Machine-learning estimates, not calculations

Within estimated HSE06, S on N's site next to Si on N's site in beta-Si3N4 (P63/m) is found to have a binding energy (positive if they attract) (between neutral defects) of 2.7 eV.
The zinc-vacancy pair (Zn_In–V_O) in bixbyite indium(III) oxide (Ia3̄) was studied in estimated HSE06 (remark: shallow levels aren't counted), where its transition level above valence band (+2/+1) equals 0.22 eV.
Within estimated HSE06, Si on Ge's site next to Zn on Ge's site in diamond-cubic Ge (Fd-3m) is found to have a binding energy (positive if they attract) (Si_Ge(0) + Zn_Ge(-2) → Si_Ge–Zn_Ge(-2)) of -0.05 eV.
Within ML-HSE06, Ga on P's site next to Ti on In's site in zinc-blende InP (F-43m) is found to have a binding energy (positive if they attract) (Ga_P(+1) + Ti_In(+1) → Ga_P–Ti_In(+2)) of 0.13 eV.
Within ML-predicted HSE06, the lithium-silicon pair (Liᵢ–Siᵢ) in diamond cubic silicon is found to have a binding energy (positive if they attract) (Li_i(+1) + Si_i(0) → Li_i–Si_i(+1)) of 0.66 eV.
Within ML-predicted HSE06, the lanthanum-copper pair (La_Al–Cuᵢ) in alpha-aluminum oxide (R3̄c) is found to have a binding energy (positive if they attract) (La_Al(0) + Cu_i(+1) → La_Al–Cu_i(+1)) of 0.31 eV.
Within ML-predicted HSE06, the silver-lithium pair (Ag_Zr–Liᵢ) in monoclinic zirconium dioxide (remark: shallow levels aren't counted) is found to have a transition level above valence band (+1/0) of 0.64 eV.
Within ML-predicted HSE06, As on Ga's site next to Sn on Ga's site in zinc-blende GaAs (F-43m) is found to have a binding energy (positive if they attract) (As_Ga(+1) + Sn_Ga(+1) → As_Ga–Sn_Ga(+2)) of -0.25 eV.
Within ML-estimated HSE06, the molybdenum-phosphorus pair (Mo_Hf–P_O) in monoclinic hafnia is found to have a binding energy (positive if they attract) (Mo_Hf(0) + P_O(-1) → Mo_Hf–P_O(-1)) of 0.73 eV.
The magnesium-hydrogen pair (Mg_Si–Hᵢ) in β-silicon carbide was studied in ML-estimated HSE06, where its binding energy (positive if they attract) (between neutral defects) equals 3.49 eV.
Within surrogate HSE06, the scandium-scandium pair (Sc_Be–Sc_Be) in bromellite (beryllia) is found to have a binding energy (positive if they attract) (between neutral defects) of 2.54 eV.
Within surrogate HSE06, the manganese-vacancy pair (Mn_Ti–V_O) in anatase titania (I4₁/amd) is found to have a binding energy (positive if they attract) (Fermi level at the host's own trapped hole's level) of -0.66 eV.
Within ML-estimated HSE06, the fluorine-hafnium pair (F_N–Hf_Si) in Si₂N₂O (disilicon dinitride oxide) (Cmc2₁) (remark: shallow levels aren't counted) is found to have a transition level below conduction band (0/-2) of 1.65 eV.
Zr on Ga's site next to interstitial C in beta-Ga2O3 (C2/m) was studied in ML-estimated HSE06 (remark: shallow levels aren't counted), where its transition level below conduction band (+3/+2) equals 2.22 eV.
Within ML-HSE06, the phosphorus-nitrogen pair (P_O–Nᵢ) in InGaZnO₄ (IGZO) (P2/m) (compositionally ordered alloy) is found to have a binding energy (positive if they attract) (P_O(+5) + N_i(+1) → P_O–N_i(+6)) of 0.11 eV.